Estimated by a model fitted to DFT

[ML-r2SCAN+rVV10] tetragonal HfH2(112)/hexagonal CdS(10-10) junction (remark: this method failed a lab check: work of separation): work of separation = 1.22 J/m²
[ML-r2SCAN+rVV10] R-3m PtCoO2(0001) on P63mc BeO(0001)A (remark: this method failed a lab check: work of separation): work of separation = 1.86 J/m²
[ML-r2SCAN+rVV10] MgCu2-type NdPt2(111)/trigonal ZrSe2(0001) junction (remark: this method failed a lab check: work of separation): work of separation = 1.49 J/m²
[ML-r2SCAN+rVV10] orthorhombic Sr2Ge(100)/antifluorite Be2C(111) junction: work of separation = 0.58 J/m²
[ML-r2SCAN+rVV10] hexagonal TaB2(0001)/hexagonal Be(0001) junction: work of separation = 4.54 J/m²
[ML-r2SCAN+rVV10] cubic Laves phase MgCu2(111)/α-SeO2(100) junction (remark: this method failed a lab check: work of separation): work of separation = 3.04 J/m²
[ML-r2SCAN+rVV10] CrB-type NiB(111)/MgCu2-type ScNi2(110) junction: work of separation = 4.28 J/m²
[ML-r2SCAN+rVV10] P-6m2 MoC(10-10) on P-1 HfZrO4(110) [baddeleyite (110)] (remark: this method failed a lab check: work of separation): work of separation = 1.41 J/m²
[ML-r2SCAN+rVV10] K(110)–O-terminated delafossite-structured PdCoO2(0001) interface (remark: this method has passed no lab check, and failed one on pairs that react): work of separation = 2.74 J/m²
[ML-r2SCAN+rVV10] tetragonal LaOF(100)/cubic ZrOS(110) junction: work of separation = 2 J/m²
[ML-r2SCAN+rVV10] kesterite-type Cu2ZnSnS4(100)/t-ZrO2(100) junction: work of separation = 0.46 J/m²
[ML-r2SCAN+rVV10] Pmc21 AlInN2(010) [wurtzite (10-10)] on Fd-3m C(110): work of separation = 2.7 J/m²
[ML-r2SCAN+rVV10] TaN(11-20) [P-62m]/cubic GaSb(100) junction (remark: this method failed a lab check: work of separation): work of separation = 1.08 J/m²
[ML-r2SCAN+rVV10] cubic AcH2(111)/cubic PbS(100) junction (remark: this method failed a lab check: work of separation): work of separation = 1.33 J/m²
[ML-r2SCAN+rVV10] hexagonal TiB2(0001)/tetragonal Cu2CdGeSe4(103) junction (remark: this method failed a lab check: work of separation): work of separation = 3.58 J/m²
[ML-r2SCAN+rVV10] R-3m Pt2Te3(0001) on P63/mmc Sc2O2S(0001) (remark: this method failed a lab check: work of separation): work of separation = 0.27 J/m²